Estimates, from a fitted model

Columns: ML-estimated Debye temperature Θ_D [K]; ML-estimated volume per atom [Å³]; ML-estimated thermal conductivity λ [W/(m K)]
Ba0.35Sr0.65Pb3: 130 31.8 13
BrNbZr: 250 22.0 4.5
DyGaNi: 280 17.98 13
LaNi2P1.51Ge0.49: 400 15.93 13
MgPdSn: 270 19.83 51
CsCrOsAs2: 180 24.6 3.7
Cl6F4NNiSc: 200 21.2 1.1
DyRu4Sb12: 260 23.2 2.3
CrPrSi3: 380 16.93 4.9
Pb0.2Sn0.8Se0.1Te0.9 [Fm-3m]: 190 31.7 1.4
Ba2S5.2Hg0.08B2Zn0.12: 230 23.9 1.0
Sc2IrGa7.2Se0.8: 310 17.27 15
V3Al0.5Sn0.5: 390 14.77 5.3
PrH3: 390 10.88 4.6
CMgRu3: 370 12.61 16
Lu0.6Nd0.4Cr6Ge6: 450 14.96 2.6
hexagonal NNiTi2 [P63/mmc]: 540 11.89 24
Ca2YIrO6: 460 12.63 3.2
AsSSm2: 280 24.5 14
Au3Ba18Cu2Li3Sn18: 180 33.9 0.65
MgAl1.83N0.17: 480 17.76 34
KNi2Se1.95S0.05: 210 20.4 2.6
TaFe1.12Pt0.05Te3: 180 24.7 1.7
B6Ho5Pd2: 380 14.77 13
Pt3SiSr: 230 18.15 21
InTc2: 330 16.25 24
Y4Rh7B6: 370 14.09 18
ErSnYb: 210 27.7 4.3
cubic Ce0.1Ca2.9Si4Hg4 [I-43m]: 230 22.3 5.0
In2Nb: 270 21.1 14
rhombohedral LiSe2Y [R-3m]: 270 23.2 2.6
Ho13Sr: 170 32.5 5.5